La3ScSe6 (space group Pnnm) / ML-r2SCAN+rVV10 / effective mass of electrons: 0.55 m_e
amorphous niobium bismuth hafnium oxide (Nb0.39Bi0.32Hf0.29O2.035) / ML-r2SCAN+rVV10 (remark: a learned potential made the glass) / mass per unit volume: 7.12 g/cm3
amorphous tantalum germanium oxide (Ta0.51Ge0.49O2.255) / ML-r2SCAN+rVV10 (remark: a learned potential made the glass) / mass per unit volume: 5.79 g/cm3
interface of AlGaP (Al content 6.25%) with GeSn (Sn content 6.25%) on a (110) Ge substrate / ML-HSE06+SOC (remark: this method failed a lab check) / conduction band lineup (Ge0.9375Sn0.0625 measured from Al0.0625Ga0.9375P): -0.18 eV
rhombohedral Pt2RhZn (space group No. 166) / ML-HSE06 / estimated energy band gap: 0.00 eV
M-terbium orthotantalate, Tb_{i} center, in the growth that favours it most / ML-r2SCAN with HSE06 band edges (remark: further charges may be stable) / formation energy ΔE_f with the Fermi level at the center of the bandgap: 2.54 eV
tetragonal La3O13Rb2Ta3 (space group No. 123) / ML-r2SCANh (remark: without LO-TO splitting) / highest Γ-point phonon frequency: 904 cm⁻¹
a-Er2Hf2O7 deposited on gallium arsenide / ML-r2SCAN with hybrid band edges (remark: a learned potential made the glass; this method failed a lab check; 4f levels left out) / electron tunneling barrier: 2.06 eV
barium fluoride (110)/silver (111) interface / ML-r2SCAN+rVV10 (remark: this method failed a lab check) / work of separation W_sep: 0.35 J/m^2
amorphous N50Al50 oxide / ML-r2SCAN (remark: a learned potential made the glass) / ε_s: 7.00
orthorhombic B4Fe2Hf (space group No. 71), neutral V_{Hf} center, Hf-rich / ML-r2SCAN / formation energy E_f: 4.28 eV
Ir(111) on Ti-ended Ti3SiC2(0001) (312 MAX structure) / ML-r2SCAN+rVV10 (remark: this method failed a lab check) / work of separation W_sep: 6.27 J/m^2
HfNi2Ga/gallium arsenide (110) contact / ML-r2SCAN with HSE06 band edges (remark: this method failed a lab check) / n-type barrier height: 0.51 eV
tetragonal B2NbTi (space group No. 141) / ML-r2SCAN, quasi-harmonic to first order / α_V/3 at room temperature (r2SCAN): 5.4 ppm/K
V5NbRu6 (space group Cmmm) / ML-r2SCAN / plasma energy ħω_p: 4.32 eV
monoclinic RhTe5Y6 (space group No. 12) / ML-r2SCAN / electrical resistivity at 300 K: 147 micro-ohm cm
orthorhombic InS5Sr2Y (space group No. 36) / ML-r2SCAN+rVV10 (remark: without LO-TO splitting) / highest Γ-point phonon frequency: 366 cm⁻¹
1L tungsten disulfide/Td-MoTe2 / ML-r2SCAN+rVV10 with HSE06 band edges (remark: this method failed a lab check) / n-type barrier height: 0.95 eV
cubic cadmium fluoride (111) on top of trigonal palladium thiophosphate (0001) / ML-r2SCAN+rVV10 with HSE06 band edges / valence band lineup (CdF2 measured from Pd3P2S8): -2.02 eV
Cs2CdH4 (space group Pnma) / ML-HSE06 / estimated energy band gap: 4.69 eV
La2Ta2P3N11 (space group P-1) / ML-r2SCAN / ε_∞ (r2SCAN): 6.71
orthorhombic dititanium trioxide (space group No. 29), F_{O} center, in the growth that favours it most / ML-r2SCAN with HSE06 band edges (remark: further charges may be stable) / formation energy ΔE_f with the Fermi level at the center of the bandgap: 0.35 eV
a-Al2O3 with a crystalline Pt3ZrC4 overlayer / ML-r2SCAN (remark: a learned potential made the glass; this method failed a lab check) / effective work function (EWF): 4.47 eV
cubic calcium fluoride (111) on top of rhombohedral RbDyS2 (11-20), fit 2 / ML-r2SCAN+rVV10 with HSE06 band edges (remark: 4f levels left out) / valence band lineup (CaF2 measured from RbDyS2): -4.60 eV